Machine-learning estimates for known or invented materials (not simulated directly)

We ran ML-DFT-r2SCAN on InW on a-Al$_{2}$O$_{3}$ (remark: a learned potential made the glass; this method failed a lab check) and found that its effective work function is 4.12 eV.
When Au$_{8}$InSb$_{4}$ [No. 2] is calculated with ML-DFT-r2SCAN, the plasma frequency is 4.18 eV.
When the (11-20) surface of La12TaV3Si14 [P3m1] is calculated with ML-DFT-r2SCAN, the work function is 2.96 eV.
When GaN(10$\bar{1}$0) covered by WC is calculated with ML-DFT-r2SCAN, the interface energy is 3.34 J/m².
When the point defect $\mathrm{P_{S}}$ in ZnS [No. 216] is calculated with ML-DFT-HSE06 (remark: further charges may be stable), the transition level above valence band (0/-1) is 0.99 eV.
We ran ML-HSE06 with spin–orbit coupling on the InAs/AlAs$_{1-x}$Sb$_{x}$ (x = 0.375) heterojunction grown on InP(001) (remark: this method failed a lab check) and found that its electron barrier from the first layer into the second is 1.00 eV.
We ran ML-r2SCAN+rVV10 on Cu(111) [Fm$\bar{3}$m]/InGaAs$_{2}$(100) [P$\bar{4}$m2] [zincblende (110)] (remark: this method failed a lab check) and found that its work of separation is 1.67 J/m².
We ran ML-r2SCAN+rVV10 on NdSc$_{5}$Ti$_{2}$Re$_{2}$ [No. 87] and found that its bulk modulus is 82 GPa.
We ran ML-DFT-r2SCAN on Ga$_{2}$Pt$_{4}$AuIn$_{3}$ [No. 115] and found that its formation energy is -0.50 eV/atom.
We ran ML-DFT-r2SCAN on LaRhO3 [Cmcm] and found that its hole mass is 2.77 m_e.
We ran ML-DFT-r2SCAN on CsLiLaEuO$_{4}$ [No. 5] and found that its predicted band gap is 0.44 eV.
When Nb$_{3}$VTe$_{8}$ [No. 187] is calculated with ML-r2SCAN+rVV10, the shear modulus is 20.7 GPa.
When the (20-21) surface of VTi2N [P63/mmc] is calculated with ML-DFT-r2SCAN, the surface energy is 2.19 J/m2.
We ran ML-r2SCAN+rVV10 with HSE06 band edges on Cu(100) [Fm$\bar{3}$m]/Ba$_{2}$MgWO$_{6}$(100) [Fm$\bar{3}$m] (remark: this method failed a lab check) and found that its electron barrier is 0.78 eV.
When BaYAgSe$_{2}$S [No. 63] is calculated with ML-r2SCAN+rVV10, the formation energy is -1.86 eV/atom.
When the (010) surface plane of TaSbO$_{4}$ [No. 7] (from the bulk band edges) is calculated with ML-DFT-HSE06, the ionization energy is 7.34 eV.
When Gd and Sc on each other's sites in GdScO3 [Pnma] (charge: 0) is calculated with ML-DFT-r2SCAN, the energy to exchange two nearby atoms is 1.74 eV.
We ran ML-r2SCAN+rVV10 on AgP$_{3}$ [No. 166] and found that its shear modulus is 31.5 GPa.
When amorphous Hf48Ta29Sc23 oxynitride with 50% N is calculated with ML-r2SCAN+rVV10 (remark: a learned potential made the glass), the density is 8.63 g/cm³.
We ran ML-r2SCAN+rVV10 on Pd$_{7}$Se$_{2}$(10$\bar{1}$) [P2$_{1}$/c]/SrAl$_{4}$O$_{7}$(110) [C2/c] (remark: this method failed a lab check) and found that its work of separation is 1.33 J/m².
We ran ML-DFT-HSE06 on Ba9Sr3In2As4 [P-42m] and found that its predicted band gap is 0.00 eV.
When Ru$_{3}$Ta on a-HfSiO$_{4}$ is calculated with ML-DFT-r2SCAN (remark: a learned potential made the glass; this method failed a lab check), the effective work function is 4.44 eV.
We ran ML-DFT-r2SCAN on the (010) surface plane of YRhOsS$_{5}$ [No. 12] and found that its ionization energy is 5.03 eV.
When the point defect $\mathrm{V_{Li}}$ in LiGaTi$_{2}$O$_{6}$ [No. 146] is calculated with ML-r2SCAN with HSE06 band edges (remark: further charges may be stable), the transition level above valence band (0/-1) is 0.98 eV.
When GeB$_{2}$CSe$_{2}$ [No. 166] is calculated with ML-r2SCAN+rVV10, the bulk modulus is 62 GPa.
When MgTi$_{6}$O$_{13}$ [No. 2] is calculated with ML-DFT-r2SCAN, the mean lattice thermal conductivity with one isotope of each element at 300 K by the Boltzmann equation in r2SCAN is 4.4 W/(m K).
When CuAu(101) on TiO2-ended SrTiO3(001) (cubic perovskite structure) is calculated with ML-r2SCAN+rVV10 with HSE06 band edges, the electron barrier is 0.42 eV.
We ran ML-HSE06 with spin–orbit coupling on the GaAs$_{1-x}$Sb$_{x}$ (x = 0.875)/In$_{x}$Al$_{1-x}$As (x = 0.25) heterojunction grown on GaAs(001) (remark: this method failed a lab check) and found that its hole barrier from the first layer into the second is 1.38 eV.
When amorphous Co65Fe18B17 is calculated with ML-DFT-r2SCAN (remark: a learned potential made the glass), the density is 8.22 g/cm³.
When YPt2 on N-terminated diamond(110) is calculated with ML-DFT-r2SCAN, the interface energy is 5.00 J/m².
We ran ML-DFT-r2SCAN on FeRu$_{2}$ [No. 63] and found that its predicted band gap is 0.00 eV.
We ran ML-r2SCAN+rVV10 on In5Si5Sn5Sb3As2 [P-43m] and found that its formation energy is -0.02 eV/atom.